Surrogate-model predictions

V3Sb(100) on a Ca2Ge(001) substrate by ML-predicted r2SCAN+rVV10 (remark: this method failed a lab check: work of separation) => work of separation 1.82 J/m²
Fm-3m InTe(100) on I-42d SiO2(001) by ML-predicted r2SCAN+rVV10 (remark: this method failed a lab check: work of separation) => work of separation 0.88 J/m²
NbIr(110) on a Lu2Si2O7(110) substrate by ML-predicted r2SCAN+rVV10 (remark: this method failed a lab check: work of separation) => work of separation 1.84 J/m²
Pd2B(101) on a Na(110) substrate by ML-predicted r2SCAN+rVV10 => work of separation 1.74 J/m²
Si-terminated Mo3Si(110) (A15 structure)–CuAu(101) interface by ML-predicted r2SCAN+rVV10 (remark: this method has passed no lab check, and failed one on pairs that react) => work of separation 2.88 J/m²
Ir(100) on a BaZrO3(110) substrate by ML-predicted r2SCAN+rVV10 (remark: this method failed a lab check: work of separation) => work of separation 1.86 J/m²
TaNi2(112) on a NiF2(110) substrate by ML-predicted r2SCAN+rVV10 (remark: this method failed a lab check: work of separation) => work of separation 1.3 J/m²
SiGe(110) on a La2O2Se(01-11) substrate by ML-predicted r2SCAN+rVV10 => work of separation 1.09 J/m²
I-4 Zr3Te(110) on Fm-3m PrH2(110) by ML-predicted r2SCAN+rVV10 => work of separation 2.05 J/m²
Ce(001) on CaF2(110) (fluorite structure) by ML-predicted r2SCAN+rVV10 (remark: this method failed a lab check: a work of adhesion's change between two substrates) => work of separation 0.81 J/m²
Mo3Ge(111) on a NdMg2(111) substrate by ML-predicted r2SCAN+rVV10 => work of separation 3.11 J/m²
TiB(101) (FeB structure)–Sn(100) interface by ML-predicted r2SCAN+rVV10 (remark: this method has passed no lab check, and failed one on pairs that react) => work of separation 2.3 J/m²
Fm-3m Au(111) on Pm-3m LaCd(110) by ML-predicted r2SCAN+rVV10 => work of separation 2.79 J/m²
Mo(110) on a Ga4GeO8(20-1) substrate by ML-predicted r2SCAN+rVV10 (remark: this method failed a lab check: work of separation) => work of separation 1.13 J/m²
CaWO4(112) (scheelite structure)–Mg(0001) interface by ML-predicted r2SCAN+rVV10 (remark: this method failed a lab check: a work of adhesion's change between two substrates) => work of separation 0.63 J/m²
P63/mcm Hf5Ge3(10-10) on F-43m GaN(110) by ML-predicted r2SCAN+rVV10 (remark: this method failed a lab check: work of separation) => work of separation 3.56 J/m²